Sr5Cu12SnSi6Se24 in C2 / ML-r²SCAN / incompressibility: 47.5 GPa
monolayer α-In2Se3 (octahedral In down) on Mo(111) / ML-r²SCAN+rVV10 with HSE06 band edges (remark: this method failed a lab check) / electron injection barrier: -0.11 eV
Sc4IrB6 in Cmmm / ML-r²SCAN / estimated band gap: 0.00 eV
K1 Li1 Sn1 in Cmcm / ML-r²SCAN / incompressibility: 13.6 GPa
amorphous Ti58Si42 oxide / ML-HSE (remark: a learned potential made the glass) / estimated bandgap with tail states: 4.29 eV
CaHfO3/Ba0.5Ca0.5Sn0.75Ti0.25O3 on PrScO3(001) / an ML model of a dielectric-dependent hybrid with spin–orbit coupling (remark: this method failed a lab check) / band offset CBM(second layer) − CBM(first layer): -1.84 eV
In1 Mg1 N3 Si1 in Cc / ML-r²SCAN / formation energy from the elements: -0.91 eV atom⁻¹
amorphous aluminum oxynitride (AlO$_{1.054}$N$_{0.297}$) / ML-r²SCAN with HSE06's shift (remark: a learned potential made the glass; this method failed a lab check) / estimated Tauc optical gap: 4.69 eV
hafnium metal in P6$_{3}$/mmc, isolated Ga solute atom / ML-r²SCAN / solution energy referenced to the solute's elemental chemical potential: -0.61 eV
Cd3 S2 Se4 Zn3 in Pmm2 / ML-HSE / estimated band gap: 1.95 eV
B1 Mg1 Na1 O3 in C2/m / ML-HSE / high-frequency relative permittivity: 2.53
Nd1 S8 W6 in R-3 / ML-r²SCAN+rVV10 / modulus of elasticity in shear: 56 GPa
Mn5 Pd6 Zr1 in Immm / ML-r²SCAN / unscreened plasma frequency: 2.64 eV
Mg2P7Br in P-31m, (0001) surface / ML-r²SCAN / IP: 6.22 eV
NbIr$_{3}$ on 6H-SiC(000-1) / ML-r²SCAN with HSE06 band edges (remark: this method failed a lab check) / electron injection barrier: 0.92 eV
cubic Al(111) grown on rhombohedral Ca$_{2}$AsI(0001), coincidence cell 3 / ML-r²SCAN+rVV10 (remark: this method failed a lab check) / W$_{sep}$: 0.17 J m-2
amorphous germanium-silicon-tellurium-selenium (35 at.% Ge, 22 at.% Si, 5 at.% Te and 38 at.% Se) / ML-r²SCAN+rVV10 (remark: a learned potential made the glass) / ρ: 4.24 g/cm^3
NiTe$_{2}$/ML GaTe contact / ML-r²SCAN+rVV10 with HSE06 band edges (remark: this method failed a lab check) / electron injection barrier: 0.92 eV
amorphous As15Ge54Te31 / ML-r²SCAN+rVV10 (remark: a learned potential made the glass) / formation energy E$_{f}$: 0.10 eV atom⁻¹
F2 H4 Ir1 Na1 in P4$_{2}$/mmc / ML-r²SCAN / formation energy from the elements: -1.08 eV atom⁻¹
BaSr7Ta32O88 in P312 / ML-HSE / estimated band gap: 5.14 eV
Ge1 Ir3 Nb2 Sr4 Y2 in P2$_{1}$/m / ML-r²SCAN / intrinsic resistivity at 300 K: 95 μΩ·cm
Cd3 S1 Se2 in Cc, interstitial potassium / an ML model of the study of a defect (r²SCAN+rVV10, against HSE06's band edges) (remark: further charges may be stable) / defect formation enthalpy at mid-gap E$_{F}$ under the growth conditions most favourable to the defect: 0.82 eV
Zr5Ti3N8 in R-3m / ML-HSE / estimated band gap: 0.00 eV
Rh on AlN(10-10) / ML-r²SCAN with HSE06 band edges (remark: this method failed a lab check) / electron injection barrier: 3.29 eV
In4 Rb1 Zn1 in P4/mmm / ML-r²SCAN / estimated band gap: 0.00 eV
(1 0 0) Ba2 Pb1 surface in Pnma, from the bulk band edges / ML-r²SCAN / IP: 1.94 eV
(1 1 2) Ag2 Se2 Sr1 surface in I4$_{1}$/amd / ML-r²SCAN+rVV10 / surface energy per unit area: 0.56 J m-2
amorphous Sb26W13Te61 / ML-r²SCAN+rVV10 (remark: a learned potential made the glass) / Young's modulus E: 24.3 GPa
amorphous hafnium yttrium oxynitride (Hf$_{0.71}$Y$_{0.29}$O$_{1.172}$N$_{0.456}$) / ML-r²SCAN with HSE06's shift (remark: a learned potential made the glass; this method failed a lab check) / estimated Tauc optical gap: 3.69 eV
a-SiO$_{2}$/a-HfO$_{2}$ interface with Dy–Tl oxide interlayer (cation ratio 75:25) / ML-r²SCAN (remark: a learned potential made the glass; this method failed a lab check; the HfO2 is largely crystalline) / threshold-voltage change (ΔV$_{TH}$): -0.589 V
Cd4 S1 Se3 in Pmn2$_{1}$, selenium self-interstitial / ML-r²SCAN+rVV10 with HSE06 band edges (remark: further charges may be stable) / (+1/0) CTL above the VBM: 0.44 eV